# Output of a DFT surrogate for possibly hypothetical materials (not first-principles results)

Calculations on Ni alloyed with S (T = 450 K) with ML-r²SCAN yield a ΔG_seg at grain boundaries of -1.27 eV.
Calculations on Ir alloyed with Pd (T = 650 K) with ML-r²SCAN yield a ΔG_seg at grain boundaries of -0.34 eV.
Calculations on Co alloyed with Rh (T = 600 K) with ML-r²SCAN yield a ΔG_seg at grain boundaries of -0.23 eV.
With ML-r²SCAN, we obtain for Ga in Ti at 400 K a ΔG_seg at grain boundaries of -0.23 eV.
Calculations on Ru alloyed with Br (T = 550 K) with ML-r²SCAN yield a ΔG_seg at grain boundaries of -1.59 eV.
With ML-r²SCAN, we obtain for I dissolved in Co (hcp) at 400 K a ΔG_seg at grain boundaries of -1.18 eV.
Calculations on Cu alloyed with Tc (T = 650 K) with ML-r²SCAN yield a ΔG_seg at grain boundaries of -0.30 eV.
Calculations on Au in Cu at 400 K with ML-r²SCAN yield a ΔG_seg at grain boundaries of -0.34 eV.
Calculations on Cr dissolved in Co (hcp) at 750 K with ML-r²SCAN yield a ΔG_seg at grain boundaries of -0.17 eV.
With ML-r²SCAN, we obtain for Al alloyed with La (T = 650 K) a ΔG_seg at grain boundaries of -1.80 eV.
With ML-r²SCAN, we obtain for Ni alloyed with Te (T = 900 K) a ΔG_seg at grain boundaries of -0.91 eV.
With ML-r²SCAN, we obtain for La in Ag at 700 K a ΔG_seg at grain boundaries of -0.91 eV.